ML-r²SCAN+rVV10 with HSE06 band edges gives Ba4Sb2O(001) covered by Nb(110) (remark: this method failed a lab check) an electron barrier height of -0.12 eV.

ML-r2SCAN meta-GGA predicts that the (110) surface of Li8Ce7Ge10 [No. 65] has a ΔE_ads(CO) at the r²SCAN level of -1.59 eV.